Machine-learning estimates, not calculations

## m-HfO2, B occupying one Hf site in the first coordination shell of the N_O substitutional defect
estimated HSE06 results
binding energy (positive if they attract) (Fermi level at the conduction band's bottom): -0.46 eV

## Hf0.5Zr0.5O2 in hafnia's polar orthorhombic form, with Hf and Zr in alternate (001) planes, 1NN complex of Al occupying one Zr site with a single Co interstitial
ML-estimated HSE06 results
remark: shallow levels aren't counted
energy of the +2/+1 transition below the conduction band bottom: 3.77 eV

## silicon, P-on-Si substitution in the first coordination shell of Si at an interstitial site
ML-predicted HSE06 results
binding energy for all-neutral constituents: 1.24 eV

## zincblende GaSb (No. 216), interstitial vanadium diffusion, charge state 0
estimated r²SCAN results
migration barrier: 0.82 eV

## cubic Y2O3, complex of a Nb atom occupying an Y site and a Zr_Y substitution
ML-HSE06 results
binding energy of the complex formed via Nb_Y(0) + Zr_Y(+1) → Nb_Y–Zr_Y(+1): 0.16 eV

## Cu2O (Pn-3m), interstitial Fe next to interstitial H
ML-estimated HSE06 results
binding energy of the complex formed via Fe_i(+1) + H_i(0) → Fe_i–H_i(+1): 1.01 eV

## h-BN (P63/mmc), K_B-La_B complex
ML-HSE06 results
binding energy (positive if they attract) (K_B(+2) + La_B(0) → K_B–La_B(+2)): 2.36 eV

## rutile TiO2, Li replacing a Ti atom next to a Cu atom at an interstitial site
ML-estimated HSE06 results
binding energy (positive if they attract) (Li_Ti(-1) + Cu_i(+2) → Li_Ti–Cu_i(+1)): 0.72 eV

## β-Ga2O3, nearest-neighbor pair of zirconium in place of one gallium atom and arsenic on the gallium site
ML-estimated HSE06 results
binding energy with the Fermi level at the host's own trapped hole's level: -0.6 eV

## bixbyite In2O3, single H interstitial directly beside Ba substituting for In
ML-predicted HSE06 results
fixed-charge binding energy (q = 0): 0.75 eV

## wurtzite ZnO, Si on Zn's site next to interstitial N
surrogate HSE06 results
Fermi-level-dependent binding energy at the conduction band's bottom: 1.78 eV

## α-quartz SiO2, interstitial Na atom as a nearest neighbour of interstitial Li
ML-predicted HSE06 results
binding energy (Fermi level at mid-gap): -1.1 eV